Estimates for ideal, clean interfaces

surrogate r2SCAN+rVV10 gives Fm-3m Co2MnSi(111) on P63/mmc Ti2AlN(0001) a work per unit area to separate the interface into two free surfaces of 4.9 J/m^2. surrogate r2SCAN+rVV10 predicts that NiSi$_2$(111) on Se(10$\bar{1}$0) (remark: this method failed a lab check: work of separation) has a work per unit area to separate the interface into two free surfaces of 1.1 J/m^2. surrogate r2SCAN+rVV10 gives CaO(100) on AlGaAs$_2$(100) [zincblende (110)] a work per unit area to separate the interface into two free surfaces of 0.8 J/m^2. surrogate r2SCAN+rVV10 predicts that Pnma Co2Si(100) on Fm-3m HfC(100) has a work per unit area to separate the interface into two free surfaces of 4.1 J/m^2. surrogate r2SCAN+rVV10 predicts that Cu2ZnGeS4(001) on rhombohedral MoS2(0001) has a work per unit area to separate the interface into two free surfaces of 0.4 J/m^2. surrogate r2SCAN+rVV10 predicts that Si(100) on BiOF(001) has a work per unit area to separate the interface into two free surfaces of 1 J/m^2. surrogate r2SCAN+rVV10 predicts that PdSi(011) on BAs(111)B (remark: this method failed a lab check: work of separation) has a work per unit area to separate the interface into two free surfaces of 2.2 J/m^2. surrogate r2SCAN+rVV10 predicts that Fddd TiSi2(111) on I-42d CuBS2(110) (remark: this method failed a lab check: work of separation) has a work per unit area to separate the interface into two free surfaces of 0.9 J/m^2.